1. La3Ru3Zn8 (Immm): ML-r2SCAN −ε$_{1}$/ε$_{2}$ at 633 nm 0.34
2. LuCo4Zn (F-43m): ML-r2SCAN −ε$_{1}$/ε$_{2}$ at 633 nm 0.50
3. tetragonal CuPt (No. 123): ML-r2SCAN −ε$_{1}$/ε$_{2}$ at 633 nm 0.58
4. SrCd5B7 (Imm2): ML-r2SCAN −ε$_{1}$/ε$_{2}$ at 633 nm 0.29
5. CaMgAg4Si2 (R-3m): ML-r2SCAN −ε$_{1}$/ε$_{2}$ at 633 nm 0.11
6. orthorhombic La$_{2}$Ni$_{2}$Si (No. 71): ML-r2SCAN −ε$_{1}$/ε$_{2}$ at 633 nm 0.05
7. tetragonal Zr$_{4}$RhAg (No. 123): ML-r2SCAN −ε$_{1}$/ε$_{2}$ at 633 nm 0.07
8. In7Sb (C2/m): ML-r2SCAN −ε$_{1}$/ε$_{2}$ at 633 nm 1.48
9. Mn3Ru (P-3m1): ML-r2SCAN −ε$_{1}$/ε$_{2}$ at 633 nm 0.04
10. La6PdMg5 (Immm): ML-r2SCAN −ε$_{1}$/ε$_{2}$ at 633 nm 0.30
11. Ba3Cd9Ge2Pd2 (P-3m1): ML-r2SCAN −ε$_{1}$/ε$_{2}$ at 633 nm 0.13
12. cubic V$_{14}$Re$_{3}$Ir$_{7}$ (No. 200): ML-r2SCAN −ε$_{1}$/ε$_{2}$ at 633 nm 0.03
13. hexagonal PrPdSn (No. 189): ML-r2SCAN −ε$_{1}$/ε$_{2}$ at 633 nm 0.02
14. monoclinic BaSc$_{2}$ (No. 12): ML-r2SCAN −ε$_{1}$/ε$_{2}$ at 633 nm 0.20
15. orthorhombic LaPdPtAl$_{5}$ (No. 44): ML-r2SCAN −ε$_{1}$/ε$_{2}$ at 633 nm 0.04
16. cubic ScIr$_{2}$Ge (No. 225): ML-r2SCAN −ε$_{1}$/ε$_{2}$ at 633 nm 0.02
17. LaMgHf (Pmmn): ML-r2SCAN −ε$_{1}$/ε$_{2}$ at 633 nm 0.55
18. monoclinic LaFe$_{2}$ (No. 12): ML-r2SCAN −ε$_{1}$/ε$_{2}$ at 633 nm 0.09
19. orthorhombic AcMgZn$_{2}$Ga (No. 44): ML-r2SCAN −ε$_{1}$/ε$_{2}$ at 633 nm 0.10
20. rhombohedral Sn$_{4}$Bi$_{2}$As (No. 166): ML-r2SCAN+rVV10 −ε$_{1}$/ε$_{2}$ at 633 nm 1.79
21. Ga3Ag7Fe2 (I4/mmm): ML-r2SCAN −ε$_{1}$/ε$_{2}$ at 633 nm 0.88
22. tetragonal VNb$_{2}$Hf (No. 131): ML-r2SCAN −ε$_{1}$/ε$_{2}$ at 633 nm 0.20
23. orthorhombic Cu$_{12}$Ru$_{3}$Sc (No. 47): ML-r2SCAN −ε$_{1}$/ε$_{2}$ at 633 nm 0.28
24. Si2Zr5 (C2/m): ML-r2SCAN −ε$_{1}$/ε$_{2}$ at 633 nm 0.05
25. tetragonal Ti$_{2}$Au$_{3}$Cu$_{4}$Sn (No. 115): ML-r2SCAN −ε$_{1}$/ε$_{2}$ at 633 nm 0.07
26. monoclinic La$_{2}$Ga$_{6}$Al$_{3}$ (No. 12): ML-r2SCAN −ε$_{1}$/ε$_{2}$ at 633 nm 0.17
27. orthorhombic Y$_{5}$TaRh$_{6}$ (No. 65): ML-r2SCAN −ε$_{1}$/ε$_{2}$ at 633 nm 0.24
28. LaAu6Ge (P4/mmm): ML-r2SCAN −ε$_{1}$/ε$_{2}$ at 633 nm 0.47
29. monoclinic Ba$_{2}$PdZn$_{2}$ (No. 12): ML-r2SCAN −ε$_{1}$/ε$_{2}$ at 633 nm 0.70
30. Ca2Ga5Ge (Cmcm): ML-r2SCAN −ε$_{1}$/ε$_{2}$ at 633 nm 0.00
31. cubic Ta$_{6}$Zn$_{3}$GaCo$_{35}$B$_{20}$ (No. 225): ML-r2SCAN −ε$_{1}$/ε$_{2}$ at 633 nm 0.00
32. Mn3ZnFeCo3 (I4cm): ML-r2SCAN −ε$_{1}$/ε$_{2}$ at 633 nm 0.04